Surrogate-model predictions

Task: estimate the surrogate r2SCAN+rVV10 result for Tl(0001) on GeO2(110) (rutile structure) (remark: this method failed a lab check: a work of adhesion's change between two substrates).
Answer: work of separation 0.74 J/m²